- non-crystalline MgPTeSe (atomic ratio Mg:P:Te:Se = 42:20:7:31): ML-r2SCAN meta-GGA (remark: a learned potential made the glass) static dielectric constant 11.8
- crystalline MoW on top of Al₂O₃, interfacial oxygen 7 nm⁻²: ML-r2SCAN meta-GGA (remark: a learned potential made the glass) work of separation with slabs frozen at the interface geometry 1.69 J/m²
- YMgPd5Sn2 [P4/mmm]: ML-r2SCAN meta-GGA bulk modulus B 117 GPa
- β-Al₁.₅In₀.₂₅Ga₀.₂₅O₃/β-Al₁.₂₅In₀.₂₅Ga₀.₅O₃ heterojunction, pseudomorphic on β-Al₀.₂₅Ga₁.₇₅O₃(010): an ML model of a dielectric-dependent hybrid + spin-orbit coupling (remark: this method failed a lab check) valence-band edge of β-Al₁.₅In₀.₂₅Ga₀.₂₅O₃ above that of β-Al₁.₂₅In₀.₂₅Ga₀.₅O₃ -0.05 eV
- Ti₂Co₉Zn [C222₁]: ML-r2SCAN meta-GGA estimated Eg 0.00 eV
- CaZnPCl [Pna21]: ML-r2SCAN meta-GGA bulk modulus B 43.8 GPa
- TlPr3O6 [Cmc21], (100) surface, from the bulk band edges: ML-r2SCAN meta-GGA (remark: 4f levels left out) ionization energy 4.62 eV
- BaMnB₂O₅ [P1̄]: ML-r2SCAN meta-GGA valence-band hole effective mass 13.0 m₀
- In₀.₇₅Al₀.₂₅P/Si heterojunction, pseudomorphic on Ge(110): ML-HSE06 + spin-orbit coupling (remark: this method failed a lab check) valence-band edge of In₀.₇₅Al₀.₂₅P above that of Si -0.32 eV
- TlC₄N₄H₂ [C2/c]: ML-r2SCAN meta-GGA me* 4.0 m₀
- SrSb₂F₁₂ [P1̄], silicon substitutional on antimony: ML-HSE06 hybrid DFT (remark: further charges may be stable) (0/−1) thermodynamic transition level above the valence band edge 2.70 eV
- RbIn₂ClF₄ [Immm]: ML-r2SCAN+rVV10 (remark: without LO-TO splitting) highest optical phonon frequency at Γ 469 cm^-1
- MgGeOs₂C [P312]: ML-r2SCAN meta-GGA plasma energy 2.86 eV
- Zr2Si7Bi2Rh5 [Pbcm]: ML-r2SCAN meta-GGA ΔEf -0.68 eV per atom
- Mn₂HfSe₆ [P3̄m1]: ML-r2SCAN+rVV10 bulk modulus B 35.7 GPa
- Ruddlesden-Popper Ba₂ZrS₄(001) contacted by δ-NbN(100): ML-r2SCAN+rVV10 with HSE06 band edges (remark: this method failed a lab check) Schottky barrier Φn -0.61 eV
- ReIr on top of HfSiO₄: ML-r2SCAN meta-GGA (remark: a learned potential made the glass; this method failed a lab check) effective metal work function 4.81 eV
- Pd₂Mo₃O₈ [P6₃mc], molybdenum antisite on the palladium site: ML-r2SCAN with HSE06 band edges (remark: further charges may be stable) (+1/0) thermodynamic transition level above the valence band edge 1.58 eV
- non-crystalline B₁₈.₁Si₁₅.₈Zr₂.₆Al₁.₁O₅₅.₅N₆.₉: ML-r2SCAN+rVV10 (remark: a learned potential made the glass) energy of formation -2.58 eV per atom
- CaZrSe₃ [Pnma]: ML-r2SCAN+rVV10 total (electronic + ionic) dielectric constant 31.7
- BiScO₃/CaSnO₃ heterojunction, pseudomorphic on Ba₀.₅Pb₀.₅TiO₃(001): an ML model of a dielectric-dependent hybrid + spin-orbit coupling (remark: this method failed a lab check) valence-band edge of BiScO₃ above that of CaSnO₃ 1.62 eV
- Bi [Cmce], dilute substitutional boron: ML-r2SCAN+rVV10 heat of solution ΔH_sol from the pure element 2.68 eV
- cuprite Cu₂O(110) on top of cubic CdS(100): ML-r2SCAN+rVV10 with HSE06 band edges valence-band edge of Cu₂O above that of CdS 1.06 eV
- K2MgNp2Se6 [C2/m]: ML-r2SCAN+rVV10 ΔEf -1.61 eV per atom
- VPtIr [P6₃/mmc]: ML-r2SCAN meta-GGA plasma energy 3.81 eV
- VCrGe2 [P21/m]: ML-r2SCAN meta-GGA ΔEf -0.14 eV per atom
- CaGa₂(P₂O₇)₂ (010) surface [P1̄], from the bulk band edges: ML-HSE06 hybrid DFT ionization energy 9.35 eV
- Y2AgBiO6 [R3]: ML-r2SCANh ΔEf -2.23 eV per atom
- Ni host with Mo solute at T = 500 K: ML-r2SCAN meta-GGA grain-boundary segregation free energy ΔG_seg -0.28 eV
- Ca₆Eu₇Zn₂In₂Pt₇ [P4mm]: ML-r2SCAN meta-GGA plasma energy 1.99 eV
- TeSe₂ [R3̄m], niobium substitutional on tellurium, in the growth limit that most favours this defect: ML-r2SCAN+rVV10 with HSE06 band edges (remark: further charges may be stable) formation energy ΔEf with the Fermi level at the center of the bandgap 0.20 eV
- W₂MnSi₂ [Cm]: ML-PBEsol + spin-orbit coupling ρ(300 K) 97 uOhm cm